Properties predicted by machine learning:

[ML-r2SCAN] amorphous Nb0.84Al0.16O2.34 (remark: a learned potential made the glass): zero-frequency dielectric constant = 19.6
[ML-r²SCAN+U] Rb4CoSi2O7 (space group P-1): E_form = -2.39 eV per atom
[ML-r²SCAN with HSE06 band edges] monoclinic yttrium oxide fluoride (YOF) (space group No. 14), point defect C(O) (remark: further charges may be stable): charge-state transition level (1+/0) referenced to the VBM = 3.13 eV
[ML-r²SCAN with HSE06 band edges] monoclinic Co2 Ge1 S3 (space group No. 9), point defect V(S), defect formation energy minimized over growth conditions (remark: further charges may be stable): formation energy (E_F = E_g/2) = 1.87 eV
[ML-r²SCAN+rVV10 with HSE06 band edges] R-3m Bi(0001) on I-43m Li3NbO4(100) (remark: this method failed a lab check): n-type barrier height = 1.98 eV
[ML-r2SCAN] Cl solute in Al at 750 K: grain boundary segregation free energy = -1.40 eV
[ML-HSE06] monoclinic Cu3 Hf2 Na1 O6 (space group No. 12): estimated energy gap = 3.73 eV
[ML-HSE06] trigonal La1 O6 Pt1 Ta1 (space group No. 149): estimated energy gap = 3.86 eV